Estimates for ideal, clean interfaces

We ran surrogate r²SCAN+rVV10 on a film of hexagonal Ru(0001) on hexagonal ScB₂(10-11) and found that its work of separation W_sep is 4.23 J m-2. We ran surrogate r²SCAN+rVV10 on P63/mcm Zr5Al3C(10-10) on F-43m GaAs(100) (remark: this method failed a lab check: work of separation) and found that its work of separation W_sep is 2.44 J m-2. We ran surrogate r²SCAN+rVV10 on P63/mmc Ru(0001) on Pnma BaBr2(100) (remark: this method failed a lab check: work of separation) and found that its work of separation W_sep is 0.85 J m-2. When P63/mmc Zr(0001) on P63/mmc NiSb(10-11) is calculated with surrogate r²SCAN+rVV10, the work of separation W_sep is 3.46 J m-2. When a film of orthorhombic YSi(010) on orthorhombic RbO(011) is calculated with surrogate r²SCAN+rVV10 (remark: this method failed a lab check: work of separation), the work of separation W_sep is 0.68 J m-2. When P4/nmm ZrSiSe(001) on P63/mmc Re(0001) is calculated with surrogate r²SCAN+rVV10, the work of separation W_sep is 1.63 J m-2. When a film of tetragonal NbAs(103) on trigonal Ni₂In₃(0001) is calculated with surrogate r²SCAN+rVV10, the work of separation W_sep is 1.75 J m-2. When I4/mmm Gd2BiO2(001) on P4/mmm TiAlN2(001) [rock salt (100)] is calculated with surrogate r²SCAN+rVV10, the work of separation W_sep is 1.89 J m-2.